Surrogate-model predictions

- Pm-3m CoAl(100) on top of I4mm BaSrTi2O6(110) [perovskite (100)]: ML-predicted r2SCAN+rVV10 (remark: this method failed a lab check: work of separation) work of separation 4.31 J m⁻²
- P41212 SiO2(100) on top of F-43m CuBr(110): ML-predicted r2SCAN+rVV10 work of separation 1.23 J m⁻²
- Pm-3m BaNbO3(111) on Fm-3m CaSe(100): ML-predicted r2SCAN+rVV10 (remark: this method failed a lab check: work of separation) work of separation 0.87 J m⁻²
- P6/mmm TiB2(10-11) on top of P-6m2 LiPd(10-11): ML-predicted r2SCAN+rVV10 work of separation 2.65 J m⁻²